Estimated by a model fitted to DFT

Zr_Hf-Hf_i in ferroelectric orthorhombic hafnium dioxide was studied in estimated DFT-HSE06 (remark: shallow levels aren't counted), where its (3+/2+) CTL above the VBM equals 3.82 eV.